Ta4AsSe in Pmma by ML-r2SCAN+rVV10 -> formation enthalpy -0.47 eV/atom
Sn2O3 in R-3, Cl on O's site, in the growth that favours it most by ML-r2SCAN+rVV10 with HSE06 band edges (remark: further charges may be stable) -> formation energy (E_F = E_g/2) 1.56 eV
TiO(AsO3)2 in Cmc21, (010) surface by ML-r2SCAN+U+rVV10 -> surface energy per unit area 0.81 J m⁻²
largely disordered PtAg/amorphous Al2O3 by ML-DFT (r2SCAN) (remark: a learned potential made the glass) -> work of separation W_sep without relaxation 1.02 J m⁻²
LiAgSc2S4 in P-1 by ML-r2SCANh -> static dielectric constant κ 22.2
ordered Ga0.5Al0.5As in I-42d, O on the As site, at the allowed chemical potentials that minimize its formation energy by ML-r2SCAN with HSE06 band edges (remark: further charges may be stable) -> formation energy (E_F = E_g/2) 2.99 eV
Ca3Ti2O7(100) [Cmc2_1]/Li2Te(111) [Fm-3m] interface by ML-r2SCAN+rVV10 (remark: this method failed a lab check) -> W_sep 0.87 J m⁻²
film of Y(0001) on orthorhombic perovskite-structured CaSnO3(001) by ML-r2SCAN+rVV10 with HSE06 band edges -> Schottky barrier Φ_n 0.07 eV
Ba3ScO3Br3 in Pnma, at 300 K by ML-r2SCAN+rVV10 -> phonon thermal conductivity of the isotopically pure crystal 1.03 W m-1 K-1
ordered In0.5Al0.5S in P6_3mc, Al on the S site by ML-hybrid DFT (HSE06) (remark: further charges may be stable) -> ε(0/+) − E_v 0.92 eV
ordered Mg0.5Cd0.5Te in P6_3mc by ML-DD-r2SCANH with spin-orbit coupling -> estimated band-gap energy 2.56 eV
silver pyrosulfate in Imma by ML-hybrid DFT (HSE06) -> electronic contribution to the dielectric constant 2.78
Ba3Fe2O9 in P6_3/mmc by ML-hybrid DFT (HSE06) -> estimated band-gap energy 1.09 eV
BaMgV2O7 in P-1, at 300 K by ML-r2SCAN+U -> phonon thermal conductivity of the isotopically pure crystal 1.48 W m-1 K-1
Mo2GaC(0001) [P6_3/mmc] deposited on ZnGeN2(010) [Pna2_1] by ML-r2SCAN+rVV10 with HSE06 band edges (remark: this method failed a lab check) -> Schottky barrier Φ_n 0.96 eV
amorphous In80Sn11Ga9 oxide by ML-DFT (r2SCAN) (remark: a learned potential made the glass) -> static dielectric constant ε_0 15.7
calcium chloride in Fd-3m by ML-PBE0 -> electronic contribution to the dielectric constant 2.48
CaTaF7 in P21/m by ML-r2SCAN0 -> electronic contribution to the dielectric constant 2.25
A15 tungsten, dilute Ni solute by ML-DFT (r2SCAN) -> solution enthalpy referenced to the pure solute element 0.68 eV
Rb3IO5 in Cmcm, vacant O site by ML-DD-RSH-CAM (remark: further charges may be stable) -> ε(0/+) − E_v 3.26 eV
(111)-oriented Y6Cu2PdN3 surface in Cmmm by ML-RPBE -> H adsorption energy (RPBE) -0.77 eV
(001)-oriented RbYMnMoSe6 surface in P2_1 by ML-r2SCAN+U+rVV10 -> valence band maximum below the vacuum level 2.99 eV
Mg2Ga2Pb6Se10O3 in I-42d by ML-DFT (r2SCAN) -> formation enthalpy -0.99 eV/atom
Nb3Au2 on GaN(000-1) by ML-DFT (r2SCAN) -> specific interface energy γ_i 1.02 J m⁻²